Values estimated by a neural network for real and hypothetical materials:

We ran ML-HSE06 on a neutral O vacancy in ScGa(BO3)2 (space group R-3) (O-rich) and found that its formation energy is 6.36 eV.
We ran ML-r2SCAN on TmWC2 (thulium tungsten carbide) (space group Pmmm) and found that its formation energy is -0.39 eV/atom.
We ran ML-HSE06 on Cl_O in AgNb3O8 (silver niobium oxide) (space group Ibam) (remark: further charges may be stable) and found that its transition level above valence band (+1/0) is 2.69 eV.
We ran ML-HSE06 on a La3BO6(010) slab (space group Cmc21) (from the bulk band edges) and found that its ionization energy is 6.17 eV.
We ran ML-r2SCAN with HSE06 band edges on TiN on Ge(110) (remark: this method failed a lab check) and found that its electron barrier is 0.65 eV.
We ran ML-r2SCAN+rVV10 on a TiO2(112) (I41/amd)/CaNb2O4(100) stack, fit 2 (remark: this method failed a lab check) and found that its work of separation is 1.30 J/m².
We ran ML-r2SCAN+rVV10 on a cubic HfO2(110)/Mg2NF(001) stack (remark: this method failed a lab check) and found that its work of separation is 1.60 J/m².
We ran ML-r2SCAN on Ta12Ni9Bi4P3 (tantalum nickel bismuth phosphide) (space group P-3m1) and found that its estimated band gap is 0.00 eV.
We ran ML-HSE06 on TiVF6 (titanium vanadium fluoride) (space group Fm-3m) and found that its estimated band gap is 1.25 eV.
We ran ML-r2SCAN on CaAuZn2 (space group Fm-3m) and found that its phonon-limited resistivity at 300 K is 22.2 μΩ cm.
When the Ti-Ni-Al compound TiNi2Al (space group P4/mmm) is calculated with ML-r2SCAN, the plasma frequency is 4.84 eV.
We ran ML-r2SCAN+rVV10 with HSE06 band edges on MoSi2(101) on a Ba2ZnO3(010) substrate (remark: this method failed a lab check) and found that its electron barrier is 3.64 eV.
When Pb7CuSn24Te32 (space group R3m) is calculated with ML-r2SCAN, the shear modulus is 18.4 GPa.
We ran ML-r2SCAN with HSE06 band edges on a vanadium-for-Sb substitution in PbSb2Y2O7 (space group R32) (remark: further charges may be stable) and found that its transition level above valence band (0/-1) is 2.73 eV.
We ran ML-LDA on the (001) surface of Sr2Ag2In3 (space group C2/m) and found that its surface energy is 0.76 J/m2.
We ran ML-r2SCAN on W8Pr4Si8C3 (space group P4/mmm) and found that its plasma frequency is 2.61 eV.
We ran ML-HSE06+SOC on the GaSb/CdS1−xTex (x = 0.3125) heterojunction grown on InP(001) (remark: this method failed a lab check) and found that its electron barrier from the first layer into the second is -0.76 eV.
We ran ML-r2SCANh on YGdCF2 (space group P3m1) (remark: without LO-TO splitting) and found that its highest zone-center phonon frequency is 524 cm-1.
We ran ML-r2SCAN with HSE06 band edges on Mg2Cu on AlN(10-10) (remark: this method failed a lab check) and found that its electron barrier is 2.78 eV.
When a cubic LaAlO3(110)/trigonal SiO2(10-11) stack, fit 2 is calculated with ML-r2SCAN+rVV10 (remark: this method failed a lab check), the work of separation is 2.95 J/m².
We ran ML-r2SCAN on Y2ScIn6N9 (yttrium scandium indium nitride) (space group P1) and found that its formation energy is -0.66 eV/atom.
We ran ML-r2SCAN+rVV10 on C18H18SiSn (space group P-1) and found that its mean electron effective mass is 3.8 m_e.
When Cd2Zn3InGa4As5S5 (space group Pmm2) is calculated with ML-HSE06, the estimated band gap is 1.19 eV.
We ran ML-r2SCAN+D3 on amorphous As14Ge16Sb14Te47S9 (remark: a learned potential made the glass) and found that its estimated gap without tail states is 1.08 eV.